Estimates from a network trained on simulations for real and hypothetical materials.

ML-DFT-r2SCAN run on barium copper zinc fluoride BaCuZn2F8 [No. 65] finished: hole mass = 11 m_e
ML-DFT-r2SCAN run on K10Zr3Ti12Co6O44 [C2/m] finished: hole mass = 18 m_e
ML-r²SCAN+rVV10 run on ThIOF [No. 160] finished: hole mass = 1.1 m_e
ML-DFT-r2SCAN run on Ca4CoNi3Ge8O24 [No. 15] finished: hole mass = 21 m_e
ML-DFT-r2SCAN run on AcUPO2 [No. 63] finished: hole mass = 4 m_e
ML-r²SCAN+U run on manganese tantalum vanadium oxide MnTaVO6 [No. 11] finished: hole mass = 7 m_e
ML-r²SCAN+U run on Cr3Ti(BiS4)6 [P1] finished: hole mass = 3.0 m_e
ML-r²SCAN+U run on CsCrAg4TeO12 [P21/c] finished: hole mass = 7 m_e
ML-r²SCAN+rVV10 run on CsAgPo [No. 129] finished: hole mass = 0.6 m_e
ML-DFT-r2SCAN run on rubidium magnesium oxide Rb2MgO2 [No. 72] finished: hole mass = 3 m_e
ML-DFT-r2SCAN run on Sr6N3Cl2F [No. 164] finished: hole mass = 14 m_e
ML-r²SCAN+rVV10 run on barium gallium telluride Ba3Ga2Te6 [No. 15] finished: hole mass = 0.7 m_e
ML-DFT-r2SCAN run on LiAg2SbS4 [No. 41] finished: hole mass = 1.0 m_e
ML-r²SCAN+rVV10 run on Rb6Al2In4Sb9 [Pbca] finished: hole mass = 1.9 m_e
ML-DFT-r2SCAN run on mercury manganese gallium sulfide HgMnGa4S8 [No. 81] finished: hole mass = 4 m_e
ML-r²SCAN+rVV10 run on potassium silver yttrium bromide KAgYBr5 [No. 15] finished: hole mass = 2.7 m_e
ML-DFT-r2SCAN run on Zr3Te4IrRh3 [No. 121] finished: hole mass = 0.6 m_e
ML-DFT-r2SCAN run on Al5O3F9 [Pbcn] finished: hole mass = 7 m_e
ML-r²SCAN+U run on magnesium chromium gallium fluoride MgCr3Ga2F16 [No. 8] finished: hole mass = 19 m_e
ML-DFT-r2SCAN run on ordered Sn0.25Si0.75 [No. 115] finished: hole mass = 0.28 m_e
ML-DFT-r2SCAN run on SrZnF4 [P21/c] finished: hole mass = 6 m_e
ML-DFT-r2SCAN run on CsBCl3F [No. 16] finished: hole mass = 8 m_e
ML-r²SCAN+U run on potassium barium vanadium fluoride KBaVF6 [No. 156] finished: hole mass = 29 m_e
ML-DFT-r2SCAN run on IrSe2F [No. 12] finished: hole mass = 0.6 m_e